formula & functional & remark & elastic modulus (E) [GPa] \\
\hline
Si₀.₆₃La₀.₂₅Al₀.₁₂O₁.₈₁₅ glass & ML-r²SCAN+rVV10 & a learned potential made the glass & 72 \\
Zr₀.₈₅La₀.₁₅OxNy glass (N/(N+O) = 0.32) & ML-r²SCAN+rVV10 & a learned potential made the glass & 132 \\
amorphous Al72Hf16Cu12 oxide & ML-r²SCAN+rVV10 & a learned potential made the glass & 151 \\
Ag₄₆Sb₇Se₁₈Te₂₉ glass & ML-r²SCAN+rVV10 & a learned potential made the glass & 33.8 \\
Al₀.₄Zr₀.₂₉Si₀.₂₆Ti₀.₀₅O₁.₈ glass & ML-r²SCAN+rVV10 & a learned potential made the glass & 113 \\
Na₁₈Sb₄₀Te₄₂ glass & ML-r²SCAN+rVV10 & a learned potential made the glass & 22.6 \\
Si₀.₆₇Mg₀.₃₃OxNy glass (N/(N+O) = 0.26) & ML-r²SCAN+rVV10 & a learned potential made the glass & 121 \\
Ga₁₉S₆Sb₃₈Se₃₇ glass & ML-r²SCAN+rVV10 & a learned potential made the glass & 30.3 \\
Si₀.₇₈B₀.₁₂Y₀.₀₆Al₀.₀₄O₁.₈₉ glass & ML-r²SCAN+rVV10 & a learned potential made the glass & 61 \\
Zn₀.₅₉Ga₀.₃Zr₀.₁₁O₁.₂₆ glass & ML-r²SCAN+rVV10 & a learned potential made the glass & 99 \\
non-crystalline Co₁₆Fe₇₃Sc₆Ti₅ & ML-r²SCAN & a learned potential made the glass; the modulus is about 15% above a fully relaxed glass's & 135 \\
La₁₇Se₂₉Te₂₀Zr₃₄ glass & ML-r²SCAN+rVV10 & a learned potential made the glass & 58 \\
Nb₀.₄₂Bi₀.₃₁W₀.₁₉Si₀.₀₈O₂.₂₄₅ glass & ML-r²SCAN+rVV10 & a learned potential made the glass & 49.7 \\
Al₀.₆₉La₀.₁₉Si₀.₁₂O₁.₅₆ glass & ML-r²SCAN+rVV10 & a learned potential made the glass & 112 \\
Ge₀.₈₂Ga₀.₁W₀.₀₈O₂.₀₃ glass & ML-r²SCAN+rVV10 & a learned potential made the glass & 42.9 \\
Zr₀.₄₈Ta₀.₄₆Y₀.₀₆O₂.₂ glass & ML-r²SCAN+rVV10 & a learned potential made the glass & 115 \\
Hf₃₀Sb₂₄Te₄₆ glass & ML-r²SCAN+rVV10 & a learned potential made the glass & 38.9 \\
Ba₀.₄₁P₀.₃₄Ti₀.₁₇La₀.₀₈O₁.₇₂ glass & ML-r²SCAN+rVV10 & a learned potential made the glass & 47.6 \\
Ta₀.₈N₀.₂ glass & ML-r²SCAN & a learned potential made the glass; the modulus is about 15% above a fully relaxed glass's & 196 \\
Ta₀.₃Si₀.₂₆La₀.₂₅Ti₀.₁₉O₂.₀₂₅ glass & ML-r²SCAN+rVV10 & a learned potential made the glass & 84 \\
Si₀.₈₈B₀.₀₉Ge₀.₀₃O₁.₉₅₅ glass & ML-r²SCAN+rVV10 & a learned potential made the glass & 60 \\
Sn₀.₇₄Zn₀.₁₉Ga₀.₀₇O₁.₇₇₅ glass & ML-r²SCAN+rVV10 & a learned potential made the glass & 124 \\
Al₀.₂₈B₀.₂₈Ge₀.₂₂La₀.₂₂O₁.₆₁ glass & ML-r²SCAN+rVV10 & a learned potential made the glass & 77 \\
amorphous P56Fe30H9N5 at 2.221 g/cm³ & ML-r²SCAN+rVV10 & a learned potential made the glass & 122 \\
non-crystalline Co₅₇Hf₁₈Nb₁₇Ta₈ & ML-r²SCAN & a learned potential made the glass; the modulus is about 15% above a fully relaxed glass's & 133 \\
amorphous Ga91Al9 oxynitride with 75% N & ML-r²SCAN+rVV10 & a learned potential made the glass & 146 \\
non-crystalline Ni₂₆Ta₂₃Ti₅₁ & ML-r²SCAN & a learned potential made the glass; the modulus is about 15% above a fully relaxed glass's & 104 \\
amorphous Zn65In20Si15 oxide & ML-r²SCAN+rVV10 & a learned potential made the glass & 92 \\
H₂₄O₄₉Si₂₇ glass (2.317 g/cc) & ML-r²SCAN+rVV10 & a learned potential made the glass & 75 \\
Ge₅₈S₁₆Sb₈Si₁₈ glass & ML-r²SCAN+rVV10 & a learned potential made the glass & 71 \\
Ta₀.₄₇Bi₀.₄₂Nb₀.₁₁O₂.₀₈ glass & ML-r²SCAN+rVV10 & a learned potential made the glass & 68 \\
amorphous In63Zn22Zr15 oxide & ML-r²SCAN+rVV10 & a learned potential made the glass & 108 \\